- Rb2LiHgBr5 (Cmc2_1): ML-r²SCAN+rVV10 shifted to the HSE06 gap n(589 nm) 1.9
- LiSnWO4 (P4122): ML-r²SCAN+U n(589 nm) 2.4
- Co3Cr3Pd2O16 (P1): ML-r²SCAN+U shifted to the HSE06 gap n(589 nm) 3.1
- C8H6ClN (P-1): ML-r²SCAN+rVV10 shifted to the HSE06 gap n(589 nm) 1.9
- Si9Pd6O20 (P1): ML-r²SCAN+U shifted to the HSE06 gap n(589 nm) 2.1
- Bi2CoPdO6 (P-1): ML-r²SCAN+U shifted to the HSE06 gap n(589 nm) 3.4
- Al7Si7Ag7Se29 (Amm2): ML-r²SCAN+rVV10 shifted to the HSE06 gap n(589 nm) 2.6
- Zr2O5Na2 (Cmmm): ML-r²SCAN shifted to the HSE06 gap + spin-orbit coupling n(589 nm) 1.9
- C6H5Zn2N5 (Cm): ML-r²SCAN+rVV10 shifted to the HSE06 gap n(589 nm) 1.8
- Sn3P4H24S22O8F8 (C2): ML-r²SCAN+rVV10 shifted to the HSE06 gap n(589 nm) 1.9
- Mg5ZnN4 (Pmmn): ML-r²SCAN shifted to the HSE06 gap n(589 nm) 2.4
- Pb3Te2Br2 (C2/m): ML-r²SCAN shifted to the HSE06 gap + spin-orbit coupling n(589 nm) 4.2
- Na9Al5Sn8Sb16 (Ibam): ML-r²SCAN+rVV10 shifted to the HSE06 gap n(589 nm) 4.4
- Nb2O5 (Cmmm): ML-r²SCAN shifted to the HSE06 gap n(589 nm) 2.2
- CaMg3Se4S16 (Ibca): ML-r²SCAN shifted to the HSE06 gap n(589 nm) 2.7
- NaLa4FeO8 (Cmmm): ML-r²SCAN shifted to the HSE06 gap n(589 nm) 2.0
- Ce2S3O9 (P63/m): ML-r²SCAN+U shifted to the HSE06 gap n(589 nm) 1.7
- NiTeSe5O15 (P-1): ML-r²SCAN shifted to the HSE06 gap n(589 nm) 2.0
- Mn3CrP6W2O24 (P1): ML-r²SCAN+U shifted to the HSE06 gap n(589 nm) 1.9
- LiHg3NbO6 (R-3c): ML-r²SCAN shifted to the HSE06 gap n(589 nm) 2.4
- Cs2CrF5 (P4/mmm): ML-r²SCAN+U+rVV10 shifted to the HSE06 gap n(589 nm) 1.5
- Cd5(AsO4)3F (P6_3/m): ML-r²SCAN shifted to the HSE06 gap n(589 nm) 1.8
- Ba3CaPa2P6 (C2/m): ML-r²SCAN+rVV10 shifted to the HSE06 gap n(589 nm) 3.7
- AuInSnTe4 (I-4): ML-r²SCAN shifted to the HSE06 gap n(589 nm) 4.1
- Fr2YAgCl6 (Fm-3m): ML-r²SCAN+rVV10 shifted to the HSE06 gap n(589 nm) 1.8
- BaSr2La3Cu3Te9 (R3m): ML-r²SCAN+rVV10 shifted to the HSE06 gap n(589 nm) 3.4
- Cs9NaCe6Tl2S18 (P2_1): ML-r²SCAN+rVV10 shifted to the HSE06 gap n(589 nm) 2.7
- YSc3Si3S12 (R3c): ML-r²SCAN shifted to the HSE06 gap n(589 nm) 2.6
- Ba9Al8Ge4As14 (C2/c): ML-r²SCAN+rVV10 shifted to the HSE06 gap n(589 nm) 3.9
- Ca4GeTeI2 (P2/m): ML-r²SCAN shifted to the HSE06 gap + spin-orbit coupling n(589 nm) 2.8
- Ba2Zn3As2O2 (I4/mmm): ML-r²SCAN shifted to the HSE06 gap n(589 nm) 3.1
- Cu2BeGeS4 (I-42m): ML-r²SCAN shifted to the HSE06 gap n(589 nm) 3.0